Machine-learning estimates, not calculations

estimated HSE06 gives Zn on Si's site next to interstitial vanadium (V, which isn't a vacancy) in α-quartz SiO2 in P3221 (remark: shallow levels aren't counted) a transition level above valence band (+2/+1) of 0.33 eV.

ML-HSE06 gives C on the O sublattice in the first coordination shell of the Ga-on-Be substitution in wurtzite BeO in P63mc (remark: shallow levels aren't counted) a +1/0 charge-state transition energy above the VBM of 2.95 eV.

ML-HSE06 predicts that As on Si's site next to Pt on Ge's site in zinc-blende SiGe (an ordered alloy) (remark: shallow levels aren't counted) has a position of the 0/-1 level above the VBM of 0.67 eV.

ML-estimated HSE06 predicts that a complex of arsenic substituting for aluminum and chlorine at an oxygen site in θ-Al2O3 in C2/m (remark: shallow levels aren't counted) has a E(+3/+1) − E_VBM of 2.47 eV.

ML-estimated HSE06 gives iron in place of one gallium atom next to interstitial chromium in wurtzite GaN (remark: shallow levels aren't counted) a ε(+2/+1) − E_V of 1.2 eV.

ML-predicted HSE06 gives Ag on Zn's site next to P on Zn's site in zinc-blende ZnS (remark: shallow levels aren't counted) a 0/-2 ionization level above the VBM of 2.73 eV.

ML-estimated HSE06 predicts that the Y_Zn-C_i pair in wurtzite ZnO in P63mc (remark: shallow levels aren't counted) has a +3/+2 thermodynamic level (from VBM) of 0.43 eV.

estimated HSE06 gives the F_O-Lu_Y pair in bixbyite Y2O3 (remark: shallow levels aren't counted) a position of the 0/-1 level above the VBM of 5.12 eV.

estimated HSE06 gives a complex of P on the O site and substitutional Si on the Hf sublattice in monoclinic HfO2 in P21/c (remark: shallow levels aren't counted) a ε(+3/-1) − E_V of 2.75 eV.

ML-HSE06 gives C substituting for Hf next to a Mn_Zr substitution in HfZrO4 in Pc (an ordered alloy) (remark: shallow levels aren't counted) a location of ε(-2/-3) above the valence band edge of 4.4 eV.

ML-HSE06 gives the Si_i defect next to the Ni_i defect in silicon (remark: shallow levels aren't counted) a ε(0/-1) referenced to the valence band edge of 1.04 eV.

estimated HSE06 predicts that a nearest-neighbor pair of substitutional Be on the Mg sublattice and a B atom occupying a Mg site in MgO in Fm-3m (remark: shallow levels aren't counted) has a transition level above valence band (-1/-2) of 6.14 eV.

ML-estimated HSE06 predicts that a nearest-neighbor pair of a Zr_W substitution and rhenium on the tungsten site in 2H-WS2 in P63/mmc (remark: shallow levels aren't counted) has an energy of the 0/-1 transition above the valence band top of 0.09 eV.

surrogate HSE06 predicts that C on the Zr sublattice next to an interstitial F atom in monoclinic ZrO2 (remark: shallow levels aren't counted) has a transition level above valence band (+1/0) of 0.86 eV.

ML-estimated HSE06 gives a nearest-neighbor pair of an extra, interstitial potassium atom and molybdenum substituting for aluminum in w-AlN (remark: shallow levels aren't counted) a ε(0/-1) above the valence band maximum of 4.83 eV.

ML-predicted HSE06 predicts that a nearest-neighbor pair of an Y atom occupying a Si site and La on the Si site in β-Si3N4 in P63/m (remark: shallow levels aren't counted) has a -1/-2 ionization level above the VBM of 2.04 eV.

ML-HSE06 gives Ge on Si's site next to Re on C's site in 4H-SiC in P63mc (remark: shallow levels aren't counted) a location of ε(+3/+2) above the valence band edge of 1.07 eV.

ML-HSE06 predicts that the first-neighbour pair formed by one Ba atom in place of a host Ti atom and N at a site normally held by O in tetragonal SrTiO3 (remark: shallow levels aren't counted) has a (-1/-3) level measured from the valence band maximum of 1.98 eV.

ML-HSE06 predicts that the Sn_Ge substitutional defect and substitutional Sc on the Ge site side by side in quartz-type GeO2 (remark: shallow levels aren't counted) has a +1/0 charge-state transition energy above the VBM of 1.03 eV.

surrogate HSE06 predicts that Be on Sc's site next to Sr on Sc's site in bixbyite Sc2O3 (remark: shallow levels aren't counted) has a position of the -1/-2 level above the VBM of 1.64 eV.

surrogate HSE06 predicts that Mg substituting for In beside As in place of one In atom in zinc-blende InP (remark: shallow levels aren't counted) has a 0/-1 thermodynamic level (from VBM) of 1.15 eV.

ML-predicted HSE06 predicts that the Ta_Ga substitutional defect and the Li_i defect side by side in zinc-blende GaAs (remark: shallow levels aren't counted) has a transition level above valence band (+3/+2) of 0.3 eV.

ML-HSE06 gives a complex of a vacant O site and the Sn-on-Cu substitution at nearest-neighbour separation in cuprite Cu2O (remark: shallow levels aren't counted) a 0/-1 charge-state transition energy above the VBM of 1.66 eV.

surrogate HSE06 gives the 1NN complex of one B atom in place of a host Hf atom with F on the O sublattice in HfSiO4 in I41/amd (remark: shallow levels aren't counted) a transition level above valence band (-3/-4) of 6.86 eV.